Formula & Space group & Theory & CBM effective mass [mₑ] \\
\hline
La3AlPo3S3 & P2_1 & ML-r2SCAN & 0.69 \\